Output of a DFT surrogate for known or invented materials:

NaBr (100) on KAgO (110)
functional: ML-r2SCAN+rVV10 with HSE06 band edges
valence offset (film less substrate): -1.52 eV

CaAgP (10-10) on ZrSiO4 (110)
functional: ML-r2SCAN+rVV10 with HSE06 band edges
valence offset (film less substrate): 5.26 eV

Pnma MoO3(100) on Fd-3m ZnGa2O4(111)
functional: ML-r2SCAN+rVV10 with HSE06 band edges
valence offset (film less substrate): -2.06 eV

Na2S5 (011) on tetragonal ZrO2 (100)
functional: ML-r2SCAN+rVV10 with HSE06 band edges
valence offset (film less substrate): 1.93 eV

Fm-3m K2SnCl6(110) on Fm-3m KCl(100)
functional: ML-r2SCAN+rVV10 with HSE06 band edges
valence offset (film less substrate): -0.80 eV

V2MoO8 (010) on Zn2PN3 (100)
functional: ML-r2SCAN+rVV10 with HSE06 band edges
valence offset (film less substrate): -1.02 eV

BaMg2As2 (0001) on ZnSe (110), coincidence cell 2
functional: ML-r2SCAN+rVV10 with HSE06 band edges
valence offset (film less substrate): 0.55 eV

SrMg2Sb2 (0001) on CoAl2O4 (100)
functional: ML-r2SCAN+rVV10 with HSE06 band edges
valence offset (film less substrate): 2.34 eV

Ca2Si (100) on GaAs (110), coincidence cell 2
functional: ML-r2SCAN+rVV10 with HSE06 band edges
valence offset (film less substrate): 0.38 eV

Sc2O3 (110) on Na2PtO2 (001)
functional: ML-r2SCAN+rVV10 with HSE06 band edges
valence offset (film less substrate): -1.66 eV

R-3c TeO3(01-12) on Fd-3m Si(100), fit 2
functional: ML-r2SCAN+rVV10 with HSE06 band edges
valence offset (film less substrate): -2.66 eV

RbCaF3 (100) on SrS (100)
functional: ML-r2SCAN+rVV10 with HSE06 band edges
valence offset (film less substrate): -4.57 eV

Pnma BaCO3(100) on Fd-3m Si(110), fit 4
functional: ML-r2SCAN+rVV10 with HSE06 band edges
valence offset (film less substrate): -3.79 eV

ScF3 (100) on SrSe (100)
functional: ML-r2SCAN+rVV10 with HSE06 band edges
valence offset (film less substrate): -5.69 eV

Cu3NbSe4 (110) on hexagonal MoS2 (0001)
functional: ML-r2SCAN+rVV10 with HSE06 band edges
valence offset (film less substrate): 0.62 eV

BaZrO3 (100) on VFeSb (110)
functional: ML-r2SCAN+rVV10 with HSE06 band edges
valence offset (film less substrate): -2.75 eV

Fm-3m PbSe(111) on P212121 KAs(001)
functional: ML-r2SCAN+rVV10 with HSE06 band edges
valence offset (film less substrate): -0.29 eV

R-3m KPrS2(10-14) on Fm-3m K2SiF6(110)
functional: ML-r2SCAN+rVV10 with HSE06 band edges
remark: 4f levels left out
valence offset (film less substrate): 5.24 eV

AgInSe2 (110) on CaBr2 (110), coincidence cell 2
functional: ML-r2SCAN+rVV10 with HSE06 band edges
valence offset (film less substrate): 2.05 eV

ThS2 (001) on GaP (110)
functional: ML-r2SCAN+rVV10 with HSE06 band edges
valence offset (film less substrate): -0.46 eV

K2PdCl6 (110) on PrBr3 (10-10)
functional: ML-r2SCAN+rVV10 with HSE06 band edges
remark: 4f levels left out
valence offset (film less substrate): -0.68 eV

NdS2 (010) on rhombohedral Al2O3 (0001)
functional: ML-r2SCAN+rVV10 with HSE06 band edges
remark: 4f levels left out
valence offset (film less substrate): 2.81 eV

AlGa3N4 (010) [wurtzite (11-20)] on CaO (100)
functional: ML-r2SCAN+rVV10 with HSE06 band edges
valence offset (film less substrate): 1.00 eV

Fd-3m MgAl2O4(110) on Pnma SrH2(100)
functional: ML-r2SCAN+rVV10 with HSE06 band edges
valence offset (film less substrate): -1.86 eV

Fddd Sc2Se3(001) on Pmc21 AlInN2(100) [wurtzite (11-20)]
functional: ML-r2SCAN+rVV10 with HSE06 band edges
valence offset (film less substrate): 0.70 eV

NbO2 (100) on Bi2Te3 (0001)
functional: ML-r2SCAN+rVV10 with HSE06 band edges
valence offset (film less substrate): 0.08 eV

LaOCl (001) on Sr2SnS4 (010), coincidence cell 3
functional: ML-r2SCAN+rVV10 with HSE06 band edges
valence offset (film less substrate): -2.34 eV

As2Se3 (010) on MoO3 (100)
functional: ML-r2SCAN+rVV10 with HSE06 band edges
valence offset (film less substrate): 2.70 eV

R-3m Al4C3(0001) on P-3m1 ZrS2(0001)
functional: ML-r2SCAN+rVV10 with HSE06 band edges
valence offset (film less substrate): 1.03 eV

Ge2Sb2Te5 (0001) on YSF (0001)
functional: ML-r2SCAN+rVV10 with HSE06 band edges
valence offset (film less substrate): 1.90 eV

P21/c La2SiO5(010) on F-43m InP(111)B, fit 2
functional: ML-r2SCAN+rVV10 with HSE06 band edges
valence offset (film less substrate): -2.62 eV

Sb2S3 (100) on SrHfO3 (010)
functional: ML-r2SCAN+rVV10 with HSE06 band edges
valence offset (film less substrate): 1.77 eV